{"formula": "GeFe4CrO8", "sg": "C2/m, monoclinic", "xc": "ML-r2SCAN+U", "splitting between the lowest CB and the next like-spin CB [eV]": 0.05}
{"formula": "C8H6Br4CuN4", "sg": "P2_1/c, monoclinic", "xc": "ML-r2SCAN+rVV10", "splitting between the lowest CB and the next like-spin CB [eV]": 0.00}
{"formula": "Cu3Sc(VO4)4", "sg": "Pm", "xc": "ML-r²SCAN", "splitting between the lowest CB and the next like-spin CB [eV]": 0.08}
{"formula": "VNbBiSrO6", "sg": "P1, triclinic", "xc": "ML-r2SCAN+U", "splitting between the lowest CB and the next like-spin CB [eV]": 0.18}
{"formula": "Fe4Ba5B2O14", "sg": "Pmc2_1, orthorhombic", "xc": "ML-r2SCAN+U", "splitting between the lowest CB and the next like-spin CB [eV]": 0.01}
{"formula": "FeSb3O6", "sg": "P6_3/mmc, hexagonal", "xc": "ML-r2SCAN+U", "splitting between the lowest CB and the next like-spin CB [eV]": 0.00}
{"formula": "Re2CoSr4O12", "sg": "R-3m, rhombohedral", "xc": "ML-r2SCAN+U", "splitting between the lowest CB and the next like-spin CB [eV]": 0.10}
{"formula": "Al2MnCaO6", "sg": "Cmcm, orthorhombic", "xc": "ML-r2SCAN+U", "splitting between the lowest CB and the next like-spin CB [eV]": 0.01}
{"formula": "CoMgLaRaO6", "sg": "I-4, tetragonal", "xc": "ML-r²SCAN", "splitting between the lowest CB and the next like-spin CB [eV]": 0.09}
{"formula": "Tl2Te2NpSe6", "sg": "C2/m, monoclinic", "xc": "ML-r²SCAN", "splitting between the lowest CB and the next like-spin CB [eV]": 0.02}
{"formula": "CoMoP6W4O4F24", "sg": "R3, rhombohedral", "xc": "ML-r2SCAN+U", "splitting between the lowest CB and the next like-spin CB [eV]": 0.03}
{"formula": "CsCeSe2", "sg": "R-3m", "xc": "ML-r2SCAN+rVV10", "splitting between the lowest CB and the next like-spin CB [eV]": 0.02}